Estimates, from a fitted model

Columns: ML-estimated forbidden gap [electron volts]; ML-estimated linear thermal expansion coefficient [10⁻⁶ K⁻¹]; ML-estimated melting point [kelvins]; ML-estimated shear modulus G [GPa]
KLiGeS3 | 3.14 22.4 893 13
La0.2Bi0.8Cl3 | 3.38 25.3 630 10
SiBi | 0.74 14.4 792 18
Sn0.95B0.05O2 | 3.90 4.2 2019 100
Ti0.9977Al0.0023O2 | 3.18 7.0 2105 110
Tl2SBr6 | 2.16 34.2 629 8
MgAl0.8Ga1.2Se2S2 | 3.38 8.8 1317 22
ErNbS4 | 1.72 10.2 1604 29
CsKHfO3 (Cmcm, No. 63) | 4.90 17.9 1551 27
InP0.91Sb0.09 | 1.14 4.8 1195 32
CeAs2N2O8 | 3.37 13.1 955 19
SnP2 | 0.88 12.4 930 34
P21/c Nd0.9Y0.1Re3H6O15 | 3.62 21.0 768 16
RbPr2CuS3.4O0.6 | 1.91 15.0 1462 30
CsZnCO3F | 6.09 18.9 1028 21
Ca2Sn0.4Si0.6S4 | 2.90 12.0 1488 21